gallium arsenide covered by a-Hf0.7N0.3O2.15 was studied in ML-r2SCAN with hybrid band edges (remark: a learned potential made the glass; this method failed a lab check), where its electron injection barrier equals 1.58 eV.
germanium covered by a-Be0.6Mg0.4O0.73N0.18 was studied in ML-r2SCAN with hybrid band edges (remark: a learned potential made the glass; this method failed a lab check), where its electron injection barrier equals 2.80 eV.
Within ML-r2SCAN with hybrid band edges, InAlAs2 covered by a-Si0.9Sc0.1O1.95 (remark: a learned potential made the glass; this method failed a lab check) is found to have an electron injection barrier of 3.42 eV.
4H-SiC covered by a-NdO1.29N0.14 was studied in ML-r2SCAN with hybrid band edges (remark: a learned potential made the glass; this method failed a lab check; 4f levels left out), where its electron injection barrier equals -0.24 eV.
4H-SiC covered by a-Ga0.7Ta0.3O1.8 was studied in ML-r2SCAN with hybrid band edges (remark: a learned potential made the glass; this method failed a lab check), where its electron injection barrier equals 0.05 eV.
4H-SiC covered by a-DyInO3 was studied in ML-r2SCAN with hybrid band edges (remark: a learned potential made the glass; this method failed a lab check; 4f levels left out), where its electron injection barrier equals -1.44 eV.
amorphous BeHfO3 on InGaAs2 was studied in ML-r2SCAN with hybrid band edges (remark: a learned potential made the glass; this method failed a lab check), where its electron injection barrier equals 3.27 eV.
Within ML-r2SCAN with hybrid band edges, In2AsP covered by a-Ti0.7Tm0.3O1.85 (remark: a learned potential made the glass; this method failed a lab check; 4f levels left out) is found to have an electron injection barrier of 1.86 eV.
4H-SiC covered by a-Si0.6Nb0.4O2.2 was studied in ML-r2SCAN with hybrid band edges (remark: a learned potential made the glass; this method failed a lab check), where its electron injection barrier equals 0.69 eV.
4H-SiC covered by a-Si0.6Hf0.4O1.45N0.36 was studied in ML-r2SCAN with hybrid band edges (remark: a learned potential made the glass; this method failed a lab check), where its electron injection barrier equals 1.61 eV.
amorphous Y0.9Al0.1O1.5 on SiGe3 was studied in ML-r2SCAN with hybrid band edges (remark: a learned potential made the glass; this method failed a lab check), where its electron injection barrier equals 2.31 eV.
Within ML-r2SCAN with hybrid band edges, amorphous Ti0.9Ba0.1O1.9 on 4H-SiC (remark: a learned potential made the glass; this method failed a lab check) is found to have an electron injection barrier of -0.35 eV.
amorphous Sc0.9Ho0.1O0.91N0.39 on GaN was studied in ML-r2SCAN with hybrid band edges (remark: a learned potential made the glass; this method failed a lab check; 4f levels left out), where its electron injection barrier equals 1.05 eV.
germanium covered by a-Sc2O3 was studied in ML-r2SCAN with hybrid band edges (remark: a learned potential made the glass; this method failed a lab check), where its electron injection barrier equals 2.59 eV.
Within ML-r2SCAN with hybrid band edges, 4H-SiC covered by a-ScNbO4 (remark: a learned potential made the glass; this method failed a lab check) is found to have an electron injection barrier of -0.11 eV.
Within ML-r2SCAN with hybrid band edges, gallium nitride covered by a-Sr0.5Zn0.5Te0.73N0.18 (remark: a learned potential made the glass; this method failed a lab check) is found to have an electron injection barrier of 0.97 eV.
Within ML-r2SCAN with hybrid band edges, gallium nitride covered by a-Ga0.6Ta0.4O1.9 (remark: a learned potential made the glass; this method failed a lab check) is found to have an electron injection barrier of 1.47 eV.
Within ML-r2SCAN with hybrid band edges, tungsten diselenide monolayer covered by a-HfO2 (remark: a learned potential made the glass; this method failed a lab check) is found to have an electron injection barrier of 1.53 eV.
Within ML-r2SCAN with hybrid band edges, silicon covered by a-Mg0.6Hf0.4O1.4 (remark: a learned potential made the glass; this method failed a lab check) is found to have an electron injection barrier of 1.61 eV.
gallium nitride covered by a-Ge0.7Al0.3O1.35N0.34 was studied in ML-r2SCAN with hybrid band edges (remark: a learned potential made the glass; this method failed a lab check), where its electron injection barrier equals 1.20 eV.
gallium nitride covered by a-P0.5Sc0.5O1.22N0.52 was studied in ML-r2SCAN with hybrid band edges (remark: a learned potential made the glass; this method failed a lab check), where its electron injection barrier equals 2.71 eV.
silicon covered by a-Ta0.6Y0.4O2.1 was studied in ML-r2SCAN with hybrid band edges (remark: a learned potential made the glass; this method failed a lab check), where its electron injection barrier equals 1.02 eV.
Ga2AsSb covered by a-Ta0.6Si0.4S2.3 was studied in ML-r2SCAN with hybrid band edges (remark: a learned potential made the glass; this method failed a lab check), where its electron injection barrier equals 1.47 eV.
Within ML-r2SCAN with hybrid band edges, amorphous Y0.6La0.4O1.5 on Ge (remark: a learned potential made the glass; this method failed a lab check) is found to have an electron injection barrier of 2.62 eV.
Within ML-r2SCAN with hybrid band edges, 4H-SiC covered by a-Nb0.9Ti0.1O2.45 (remark: a learned potential made the glass; this method failed a lab check) is found to have an electron injection barrier of -0.20 eV.
Within ML-r2SCAN with hybrid band edges, silicon covered by a-La0.8P0.2O1.7 (remark: a learned potential made the glass; this method failed a lab check) is found to have an electron injection barrier of 2.43 eV.
amorphous Tm0.7Zr0.3O1.2N0.3 on 4H-SiC was studied in ML-r2SCAN with hybrid band edges (remark: a learned potential made the glass; this method failed a lab check; 4f levels left out), where its electron injection barrier equals 0.01 eV.
tungsten disulfide monolayer covered by a-Sc0.6Si0.4O1.46N0.16 was studied in ML-r2SCAN with hybrid band edges (remark: a learned potential made the glass; this method failed a lab check), where its electron injection barrier equals 2.16 eV.
Within ML-r2SCAN with hybrid band edges, SiGe3 covered by a-Dy0.6Ti0.4O1.7 (remark: a learned potential made the glass; this method failed a lab check; 4f levels left out) is found to have an electron injection barrier of 1.79 eV.
Within ML-r2SCAN with hybrid band edges, Ge7Sn covered by a-Sc0.6Si0.4O1.7 (remark: a learned potential made the glass; this method failed a lab check) is found to have an electron injection barrier of 3.65 eV.
Within ML-r2SCAN with hybrid band edges, amorphous Zn0.7Zr0.3O0.79N0.34 on Si (remark: a learned potential made the glass; this method failed a lab check) is found to have an electron injection barrier of 0.04 eV.
Within ML-r2SCAN with hybrid band edges, 3C-SiC covered by a-Mg2Nb2O7 (remark: a learned potential made the glass; this method failed a lab check) is found to have an electron injection barrier of 1.55 eV.